Machine-learning estimates for real and hypothetical materials (not first-principles results).

We ran ML-PBEsol on Fe2Al2SiB6 (space group Cmmm) and found that its phonon-limited resistivity at 300 K is 27 μΩ cm.
We ran ML-r²SCAN on Ti3ZnN (space group Cmcm) and found that its phonon-limited resistivity at 300 K is 45 μΩ cm.
When Ru2Nb2S3 (space group C2/m) is calculated with ML-PBEsol, the phonon-limited resistivity at 300 K is 108 μΩ cm.
We ran ML-PBEsol on UAl₃ (space group P6₃/mmc, No. 194) and found that its phonon-limited resistivity at 300 K is 47 μΩ cm.
When MnCrSi₂Mo₅ (space group P3̄1m, No. 162) is calculated with ML-r²SCAN, the phonon-limited resistivity at 300 K is 54 μΩ cm.
When MnPtCuZn (space group C2/m, No. 12) is calculated with ML-PBEsol+SOC, the phonon-limited resistivity at 300 K is 12 μΩ cm.
We ran ML-r²SCAN on WC (space group P6̄m2, No. 187) and found that its phonon-limited resistivity at 300 K is 12 μΩ cm.
When Ba₁₆Sr₂₀Cu₂Ag₃₃Pd₄ (space group C2/m, No. 12) is calculated with ML-r²SCAN, the phonon-limited resistivity at 300 K is 57 μΩ cm.
We ran ML-PBEsol on Y₄Ti₂GaRu₂ (space group R3, No. 146) and found that its phonon-limited resistivity at 300 K is 147 μΩ cm.
When BeAlB₄ (space group P6/mmm, No. 191) is calculated with ML-r²SCAN, the phonon-limited resistivity at 300 K is 4.5 μΩ cm.
We ran ML-r²SCAN on Mn₃NiSb₃ (space group Pnma, No. 62) and found that its phonon-limited resistivity at 300 K is 46 μΩ cm.
When Sc3Ti4AlSe4N (space group C2/m) is calculated with ML-PBEsol, the phonon-limited resistivity at 300 K is 95 μΩ cm.